Fm-3m K2SnCl6(100) on Fm-3m PbTe(110) | ML-r2SCAN+rVV10 with HSE06 band edges | VBO (K2SnCl6 relative to PbTe): -2.82 eV
NbPdZn2 [P4/mmm] | ML-DFT (r2SCAN) | estimated band gap: 0.00 eV
amorphous Ge20Te74Se6 | ML-r2SCAN+D3 (remark: a learned potential made the glass) | per-atom formation energy: 0.06 eV atom⁻¹
Rb2SiCl5F [I4mm] | ML-hybrid DFT (HSE06) | estimated band gap: 5.03 eV